Estimated by a model fitted to DFT

We ran ML-estimated r²SCAN+rVV10 on Co(0001) deposited on Mo-terminated Mo$_{3}$Si(110) (A15 structure) (remark: this method has passed no lab check, and failed one on pairs that react) and found that its separation work is 4.44 J m-2. When the NbAu$_{2}$(10-10)/YVO$_{4}$(100) interface is calculated with ML-estimated r²SCAN+rVV10 (remark: this method failed a lab check: work of separation), the ideal work of separation (W$_{sep}$) is 1.88 J m-2. When I41/amd TiO2(112) on Pca21 CoAsS(010) is calculated with ML-estimated r²SCAN+rVV10, the ideal work of separation (W$_{sep}$) is 0.97 J m-2. We ran ML-estimated r²SCAN+rVV10 on Im-3m W(110) on P6/mmm YSi2(10-11) and found that its ideal work of separation (W$_{sep}$) is 3.75 J m-2. When the Sb(0001)/cubic HfO$_{2}$(110) interface is calculated with ML-estimated r²SCAN+rVV10 (remark: this method failed a lab check: work of separation), the ideal work of separation (W$_{sep}$) is 0.48 J m-2. We ran ML-estimated r²SCAN+rVV10 on the NdSb(100)/NiTe$_{2}$(0001) interface and found that its ideal work of separation (W$_{sep}$) is 0.83 J m-2. When the LaH$_{2}$(111)/AgGaSe$_{2}$(101) interface is calculated with ML-estimated r²SCAN+rVV10 (remark: this method failed a lab check: work of separation), the ideal work of separation (W$_{sep}$) is 1.65 J m-2. When the Ta$_{2}$B(001)/Y$_{2}$Si$_{2}$O$_{7}$(110) interface is calculated with ML-estimated r²SCAN+rVV10 (remark: this method failed a lab check: work of separation), the ideal work of separation (W$_{sep}$) is 1.49 J m-2. We ran ML-estimated r²SCAN+rVV10 on the Y$_{2}$C$_{3}$(100)/CaHI(001) interface (remark: this method failed a lab check: work of separation) and found that its ideal work of separation (W$_{sep}$) is 0.44 J m-2. When the Al(111)/SrCl$_{2}$(111) interface is calculated with ML-estimated r²SCAN+rVV10 (remark: this method failed a lab check: work of separation), the ideal work of separation (W$_{sep}$) is 0.29 J m-2. When the GaS(0001)/TlSbTe$_{2}$(11-20) interface is calculated with ML-estimated r²SCAN+rVV10, the ideal work of separation (W$_{sep}$) is 0.24 J m-2. When the Ag(100)/YSe(100) interface is calculated with ML-estimated r²SCAN+rVV10, the ideal work of separation (W$_{sep}$) is 1.27 J m-2. When the PtAl(111)/4H SiC(10-10) interface is calculated with ML-estimated r²SCAN+rVV10 (remark: this method failed a lab check: work of separation), the ideal work of separation (W$_{sep}$) is 3.37 J m-2. When the ScNiSb(110)/TiO$_{2}$(101) (P4$_{2}$/mnm) interface is calculated with ML-estimated r²SCAN+rVV10, the ideal work of separation (W$_{sep}$) is 1.59 J m-2. When the Ho(10-10)/Ti$_{2}$AlC(0001) interface is calculated with ML-estimated r²SCAN+rVV10, the ideal work of separation (W$_{sep}$) is 3.07 J m-2. When the Hf$_{3}$Si$_{2}$(100)/Na$_{2}$S(110) interface is calculated with ML-estimated r²SCAN+rVV10 (remark: this method failed a lab check: work of separation), the ideal work of separation (W$_{sep}$) is 1.26 J m-2. When Fm-3m ScSb(100) on Fm-3m Au(110) is calculated with ML-estimated r²SCAN+rVV10, the ideal work of separation (W$_{sep}$) is 1.7 J m-2. We ran ML-estimated r²SCAN+rVV10 on Pb(111) deposited on KBr(110) (rock salt structure) (remark: this method failed a lab check: a work of adhesion's change between two substrates) and found that its separation work is 0.3 J m-2. When the TiSe(10-10)/SrMg(100) interface is calculated with ML-estimated r²SCAN+rVV10, the ideal work of separation (W$_{sep}$) is 1.33 J m-2. We ran ML-estimated r²SCAN+rVV10 on the IrGe$_{4}$(0001)/Au(100) interface and found that its ideal work of separation (W$_{sep}$) is 2.27 J m-2. When Pm-3m K3AuO(110) on F-43m SiC(110) is calculated with ML-estimated r²SCAN+rVV10, the ideal work of separation (W$_{sep}$) is 1.83 J m-2. When the Au(111)/Co$_{2}$MnAl(111) interface is calculated with ML-estimated r²SCAN+rVV10, the ideal work of separation (W$_{sep}$) is 3.26 J m-2. When P63mc AlN(10-10) on Fd-3m ZnRh2O4(111) is calculated with ML-estimated r²SCAN+rVV10, the ideal work of separation (W$_{sep}$) is 2.98 J m-2. When the Zr$_{3}$O(10-11)/Ni$_{3}$Si(110) interface is calculated with ML-estimated r²SCAN+rVV10, the ideal work of separation (W$_{sep}$) is 4.41 J m-2.